Approximate values from a learned model for known or invented materials (not calculations).

Cd<sub>17</sub>Tl<sub>2</sub> (#166) / ML-r2SCAN / cohesive energy with spin-orbit coupling: 1.68 eV/atom
Pu<sub>3</sub>Bi<sub>2</sub>AsS<sub>6</sub> (#176) / ML-r2SCAN / cohesive energy with spin-orbit coupling: 4.06 eV/atom
AcV<sub>4</sub>Zn<sub>2</sub>In<sub>4</sub>Ge<sub>3</sub> (#12) / ML-r2SCAN / cohesive energy with spin-orbit coupling: 3.50 eV/atom
Mg3Ir4Ga4 (Immm) / ML-r2SCAN / cohesive energy with spin-orbit coupling: 4.20 eV/atom
ZnBaTe2O7 (Ama2) / ML-r2SCAN / cohesive energy with spin-orbit coupling: 4.21 eV/atom
Pa2HfZn2 (Cmcm) / ML-r2SCAN / cohesive energy with spin-orbit coupling: 4.26 eV/atom
La<sub>7</sub>IrPt<sub>4</sub> (#8) / ML-r2SCAN / cohesive energy with spin-orbit coupling: 5.49 eV/atom
La2ZrO2As2 (I4/mmm) / ML-r2SCAN / cohesive energy with spin-orbit coupling: 6.20 eV/atom
Sc3Ta4Ti3FeSnO24 (P42nm) / ML-r2SCAN / cohesive energy with spin-orbit coupling: 6.78 eV/atom
Sr<sub>2</sub>PtCu<sub>3</sub>Ge<sub>4</sub> (#115) / ML-r2SCAN / cohesive energy with spin-orbit coupling: 4.02 eV/atom
SrAg5Ga (I-4m2) / ML-r2SCAN / cohesive energy with spin-orbit coupling: 2.94 eV/atom
YIr<sub>2</sub>Sc<sub>2</sub> (#129) / ML-r2SCAN / cohesive energy with spin-orbit coupling: 5.94 eV/atom